{"formula": "calcium metagermanate", "sg": "R-3", "case": "hydrogen interstitial (H_{i})", "xc": "an ML model of the study of a defect (r2SCAN, against HSE06's band edges)", "remark": "further charges may be stable", "defect formation energy (DFE) with EF at the center of the band gap, under defect-favoring growth conditions [eV]": 0.7}
{"formula": "Sr2GaNbO6", "sg": "I4/m", "case": "gallium-on-strontium antisite defect (Ga_{Sr}), Δμ at the growth limit of lowest defect ΔHf", "xc": "ML-r2SCAN with HSE06 band edges", "remark": "further charges may be stable", "defect formation energy at mid-gap [eV]": 2.1}
{"formula": "calcium hafnium oxide", "sg": "I4/mcm", "case": "copper interstitial (Cu_{i})", "xc": "an ML model of the study of a defect (r2SCAN, against HSE06's band edges)", "remark": "further charges may be stable", "defect formation energy (DFE) with EF at the center of the band gap, under defect-favoring growth conditions [eV]": 3.2}
{"formula": "BeSnAsP", "sg": "Cc", "case": "aluminum on the tin site (Al_{Sn})", "xc": "an ML model of the study of a defect (r2SCAN, against HSE06's band edges)", "remark": "further charges may be stable", "defect formation energy (DFE) with EF at the center of the band gap, under defect-favoring growth conditions [eV]": 0.1}